Estimated by a model fitted to DFT

According to ML-predicted r2SCAN+rVV10, trigonal Ti<sub>3</sub>O (10-10) deposited on hexagonal MoC (11-20) has a work of separation of 4.83 J/m^2.

At the ML-predicted r2SCAN+rVV10 level, tetragonal ZrH<sub>2</sub> (101) deposited on orthorhombic SiSe<sub>2</sub> (010) (remark: this method failed a lab check: work of separation) shows a work of separation of 0.57 J/m^2.

According to ML-predicted r2SCAN+rVV10, Pb (111)/Sr-ended SrMoO<sub>3</sub> (001) (remark: this method has passed no lab check, and failed one on pairs that react) has a work of separation of 0.73 J/m^2.

According to ML-predicted r2SCAN+rVV10, hexagonal CdSe (10-10) deposited on cubic Li<sub>2</sub>Se (111) has a work of separation of 0.51 J/m^2.

At the ML-predicted r2SCAN+rVV10 level, trigonal SrMg<sub>2</sub>N<sub>2</sub> (10-11) deposited on cubic Ge (111) shows a work of separation of 1.09 J/m^2.

At the ML-predicted r2SCAN+rVV10 level, tetragonal Ba<sub>2</sub>Nb<sub>5</sub>O<sub>9</sub> (001) deposited on L12 CuAu<sub>3</sub> (111) shows a work of separation of 1.63 J/m^2.

At the ML-predicted r2SCAN+rVV10 level, Cmcm CaTi2O4(001) on P2/c Lu2WO6(001) (remark: this method failed a lab check: work of separation) shows a work of separation of 2 J/m^2.

According to ML-predicted r2SCAN+rVV10, P63/mmc AuSn(10-10) on I-42m Cu2CdSiTe4(001) (remark: this method failed a lab check: work of separation) has a work of separation of 0.65 J/m^2.

According to ML-predicted r2SCAN+rVV10, Fm-3m ZrB12(110) on I41/amd TiO2(101) (remark: this method failed a lab check: work of separation) has a work of separation of 2 J/m^2.

At the ML-predicted r2SCAN+rVV10 level, L12 VRh<sub>3</sub> (110) deposited on orthorhombic Sc<sub>2</sub>Se<sub>3</sub> (001) (remark: this method failed a lab check: work of separation) shows a work of separation of 2.17 J/m^2.

At the ML-predicted r2SCAN+rVV10 level, orthorhombic TaVO<sub>5</sub> (100) deposited on cubic CaS (100) shows a work of separation of 0.29 J/m^2.

According to ML-predicted r2SCAN+rVV10, orthorhombic LiC (101) deposited on trigonal AgScSe<sub>2</sub> (0001) has a work of separation of 0.87 J/m^2.

According to ML-predicted r2SCAN+rVV10, C2/m NbTe2(10-1) on P3121 Te(10-10) (remark: this method failed a lab check: work of separation) has a work of separation of 0.24 J/m^2.

According to ML-predicted r2SCAN+rVV10, Cd (0001)/NaTaO<sub>3</sub> (010) (remark: this method failed a lab check: a work of adhesion's change between two substrates) has a work of separation of 0.45 J/m^2.

According to ML-predicted r2SCAN+rVV10, hexagonal YCu<sub>5</sub> (0001) deposited on tetragonal MoSi<sub>2</sub> (101) has a work of separation of 3.56 J/m^2.

At the ML-predicted r2SCAN+rVV10 level, tetragonal KAlF<sub>4</sub> (001) deposited on trirutile Bi<sub>2</sub>MgO<sub>6</sub> (100) shows a work of separation of 0.26 J/m^2.

At the ML-predicted r2SCAN+rVV10 level, B<sub>27</sub>-TiB (101) deposited on rhombohedral Ba<sub>3</sub>Nb<sub>2</sub>O<sub>8</sub> (01-12) (remark: this method failed a lab check: work of separation) shows a work of separation of 1.69 J/m^2.

At the ML-predicted r2SCAN+rVV10 level, R-3m LiPb(11-20) on P-4m2 CdZnTe2(100) [zincblende (110)] (remark: this method failed a lab check: work of separation) shows a work of separation of 0.59 J/m^2.

According to ML-predicted r2SCAN+rVV10, cubic CoSi (110) deposited on cubic HfW<sub>2</sub> (110) has a work of separation of 4.93 J/m^2.

According to ML-predicted r2SCAN+rVV10, orthorhombic ScSi (010) deposited on CsCl-type LiTl (100) has a work of separation of 1.44 J/m^2.

At the ML-predicted r2SCAN+rVV10 level, orthorhombic W<sub>2</sub>C (010) deposited on C40 NbGe<sub>2</sub> (10-10) shows a work of separation of 4.16 J/m^2.

According to ML-predicted r2SCAN+rVV10, cubic HfRu (110) deposited on cubic ErNiSb (110) (remark: this method failed a lab check: work of separation) has a work of separation of 3.31 J/m^2.

According to ML-predicted r2SCAN+rVV10, orthorhombic Cu<sub>3</sub>Ge (100) deposited on fcc Al (111) has a work of separation of 2.16 J/m^2.

According to ML-predicted r2SCAN+rVV10, P63/mmc Zr3Al3C5(0001) on I41/amd Mo2N(100) has a work of separation of 2.98 J/m^2.

According to ML-predicted r2SCAN+rVV10, trigonal CuScS<sub>2</sub> (11-20) deposited on defect chalcopyrite ZnIn<sub>2</sub>Te<sub>4</sub> (001) has a work of separation of 1.04 J/m^2.

According to ML-predicted r2SCAN+rVV10, cubic TaN (100) deposited on hexagonal CuS (0001) has a work of separation of 2.29 J/m^2.

At the ML-predicted r2SCAN+rVV10 level, cubic Pd<sub>13</sub>Te<sub>3</sub> (111) deposited on hexagonal Ta<sub>5</sub>N<sub>6</sub> (0001) shows a work of separation of 3.31 J/m^2.

At the ML-predicted r2SCAN+rVV10 level, Sr (001)/tungsten carbide-type TaN (10−10) (remark: this method has passed no lab check, and failed one on pairs that react) shows a work of separation of 1.89 J/m^2.

At the ML-predicted r2SCAN+rVV10 level, D022 NbGa<sub>3</sub> (101) deposited on tetragonal Mo<sub>5</sub>Si<sub>3</sub> (100) shows a work of separation of 3.95 J/m^2.

According to ML-predicted r2SCAN+rVV10, Na(110) on LaOBr(001) (matlockite structure) (remark: this method failed a lab check: a work of adhesion's change between two substrates) has a work of separation of 0.28 J/m^2.

At the ML-predicted r2SCAN+rVV10 level, Mg (0001)/Ti-ended Ti<sub>2</sub>SnC (0001) (remark: this method has passed no lab check, and failed one on pairs that react) shows a work of separation of 2.56 J/m^2.

According to ML-predicted r2SCAN+rVV10, hexagonal Ti (0001) deposited on CsCl-type NdHg (111) has a work of separation of 2.78 J/m^2.